AuSn/O-terminated diamond(100) Schottky junction; ML-r2SCAN; specific interfacial energy: -1.43 J/m^2